- Cs2HfSnW2O16As2(01-14) surface (P3, trigonal): ML-r2SCAN specific surface energy 0.50 J/m^2
- Ba8GeTe3Se7(001) surface (P2_1/m, monoclinic): ML-r2SCAN+rVV10 specific surface energy 0.47 J/m^2